Predictions of a model fitted to DFT for possibly hypothetical materials

[ML-r2SCAN with HSE06 band edges] K3Na3Ge2Te6 (Pbcn), Te vacancy (remark: further charges may be stable): (0/-1) acceptor level above the valence band = 1.81 eV
[ML-r2SCAN with HSE06 band edges] MgCuP (Pnma), carbon substitutional on phosphorus (remark: further charges may be stable): (0/-1) acceptor level above the valence band = 0.00 eV